Learned estimates of DFT results for materials that may not exist (not first-principles results)

Q: What does ML-r²SCAN give for Zr4Mn2AgAu (P-3m1)?
A: The magnetisation is 0.324 T.

Q: What does ML-r²SCAN give for IrY₄Si₂ (R-3m, #166)?
A: The magnetisation is 0.036 T.

Q: What does ML-r²SCAN give for Ti₁₆MnC₈As₇ (P-6m2, #187)?
A: The magnetisation is 0.016 T.

Task: estimate the ML-HSE06 result for MnRhO3 (P21).
Answer: magnetisation 0.424 T